orthorhombic Y3ScN3 in #63; ML-r2SCAN meta-GGA; plasma energy: 2.62 eV
rhombohedral YHfPd6 in #166; ML-r2SCAN meta-GGA; plasma energy: 4.01 eV
Sr2MgSnPd in R-3m; ML-r2SCAN meta-GGA; plasma energy: 2.27 eV
tetragonal ZnRe5Al4 in #123; ML-r2SCAN meta-GGA; plasma energy: 5.73 eV
monoclinic Ca2Co2P2Fe in #12; ML-r2SCAN meta-GGA; plasma energy: 2.29 eV
K2SrInSb2 in Pmc21; ML-r2SCAN meta-GGA; plasma energy: 1.73 eV
orthorhombic Hf2NbZn5InNi3 in #74; ML-r2SCAN meta-GGA; plasma energy: 2.68 eV
Sc8CuMo2 in C2/m; ML-r2SCAN meta-GGA; plasma energy: 1.68 eV